A fitted model's guesses for possibly hypothetical materials.

Within ML-r2SCAN meta-GGA, Mg₂PtSn (P2₁/m) is found to have a bulk modulus of 76 GPa.
Within ML-r2SCAN+rVV10, SiTeS4 (C2221) is found to have a bulk modulus of 16.2 GPa.